Values estimated by a neural network (not first-principles results):

With ML-r2SCAN, we obtain for a neutral vacancy on the Ti sublattice in TiCr6Ge6 (space group Amm2) (Ti-rich growth conditions) a change of net moment of 0.48 μB. Calculations on Ti7MnC7H (space group F-43m) with ML-r2SCAN yield a reflectance (dip in reflectance) of 42.4 %. With ML-r2SCAN+rVV10, we obtain for LaSn3As5 (space group Pcca) a cohesive energy of 3.79 eV/atom. With ML-r2SCAN+rVV10, we obtain for LaGa2Co2Se8 (space group P4/nmm) a cohesive energy of 3.96 eV/atom.